# Surrogate-model predictions (not first-principles results)

When the amorphous SiO2/HfO2 interface modified by an oxide layer of 75 at.% Y and 25 at.% Ti on a cation basis is calculated with ML-r²SCAN (remark: a learned potential made the glass; this method failed a lab check; the HfO2 is largely crystalline), the threshold shift is -0.276 V.
When the amorphous SiO2/HfO2 interface modified by an oxide layer of 75 at.% Mg and 25 at.% Bi on a cation basis is calculated with ML-r²SCAN (remark: a learned potential made the glass; this method failed a lab check; the HfO2 is largely crystalline), the threshold shift is -0.520 V.
We ran ML-r²SCAN on amorphous SiO2/HfO2 with an oxide layer of 75% Pb and 25% Na (remark: a learned potential made the glass; this method failed a lab check; the HfO2 is largely crystalline) and found that its threshold shift is -1.137 V.
When the amorphous SiO2/HfO2 interface modified by an oxide layer of 50 at.% Te and 50 at.% V on a cation basis is calculated with ML-r²SCAN (remark: a learned potential made the glass; this method failed a lab check; the HfO2 is largely crystalline), the threshold shift is -0.665 V.